Estimates from a network trained on simulations for materials that may not exist (not calculations).

We ran ML-HSE06 on AuBaIrH6 in P21 and found that its estimated direct band gap with SOC is 2.32 eV.
We ran ML-r2SCAN+rVV10 on monoclinic VGeS3 in P21/m and found that its spectral width of the hyperbolic regime is 0.001 eV.
We ran ML-HSE06 on Ba3SmAs3 in Pnma and found that its birefringence magnitude is 0.089.
We ran ML-r2SCAN+U on Gd2Co(WO4)2(TiO3)2 in P-1 and found that its centroid of the phonon DOS is 371 cm^-1.
When a selenium-site vacancy in rhombohedral Rh2Si3Se3 in R-3 (in the growth that favours it most) is calculated with ML-r2SCAN with HSE06 band edges (remark: further charges may be stable), the E_form at the VBM (q = 0) is 2.79 eV.
When orthorhombic VAlGe in F222 is calculated with ML-r²SCAN, the cohesive energy is 4.25 eV atom⁻¹.
We ran ML-r2SCAN shifted to the HSE06 gap on orthorhombic calcium dihydride (CaH2) in Pnma and found that its photovoltaic efficiency limit of a 0.5 μm film from direct optical transitions is 0.0 %.
We ran ML-r²SCAN on cubic La4Mn3 in I-43d and found that its ε″ (interband, 2 eV) is 20.1.
When Ge(SO4)2 in R3 is calculated with ML-r²SCAN, the hole mass parallel to the c-axis is 11.5 m0.
When monoclinic Y6AsTe5 in C2/m is calculated with ML-r2SCAN+rVV10, the L* (CIELAB colour) is 50.5.
We ran ML-r2SCAN+rVV10 shifted to the HSE06 gap on monoclinic Si22H20B2F8N4 in C2 and found that its birefringence Δn at 589 nm is 0.244.
When triclinic Sr2Sc2(Y2O5)(YO3)2 in P-1 is calculated with ML-r²SCAN, the vibrational Helmholtz free energy at 1000 K is -241 meV atom⁻¹.